Crystal; Space group; Case; Method; Remark; Result
tetragonal SnLa5Se4; I4/m, No. 87; -; ML-r²SCAN+rVV10; -; Drude plasma frequency 3.79 eV
Zr3SeS5; Pnma; (101) surface; ML-r²SCAN+rVV10; -; surface energy γ 0.49 J/m^2
monoclinic Ta3LaO9; P21/m, No. 11; -; ML-r2SCAN; -; static dielectric constant κ 59.3
Si0.6La0.4O1.8–InGaAs2 interface; -; -; ML-r²SCAN with hybrid band edges; "a learned potential made the glass; this method failed a lab check"; conduction band offset ΔE_c (positive if lower in InGaAs2) 3.81 eV
AuAsS4; P-1; interstitial Au; ML-r²SCAN+rVV10 with HSE06 band edges; further charges may be stable; (+/0) charge transition level above the VBM 1.14 eV
Ca2Al2GeO7; P21; -; ML-r2SCAN; -; ε_∞ 2.92
melt-quenched amorphous Si0.42Al0.33Sc0.25O1.265N0.297; -; -; ML-r2SCAN; a learned potential made the glass; predicted bandgap with tail states 3.36 eV
Ru3Co on amorphous HfO2; -; -; ML-r2SCAN; a learned potential made the glass; unrelaxed work of separation 2.02 J/m^2
tetragonal RhPuFr3F10; P42212, No. 94; point defect O_{F}, under the most favorable growth conditions for the defect; ML-r²SCAN with HSE06 band edges; further charges may be stable; midgap formation energy 1.33 eV
interface between Pb(001) and LiAlO2(100) (γ-LiAlO2 structure); -; -; ML-r²SCAN+rVV10; this method failed a lab check; interfacial work of separation 0.29 J/m^2
amorphous Hf65Al22Ir13 oxide; -; -; ML-r²SCAN+rVV10; a learned potential made the glass; Young modulus 144 GPa
monoclinic Ag9Co6Fe5Ga3Mg; C2/m, No. 12; (001) slab; ML-r2SCAN; -; E_vac − E_F 4.17 eV